RT ML-estimated elastic stiffness c_11 of Mn0.4Mg0.6: 75 gigapascals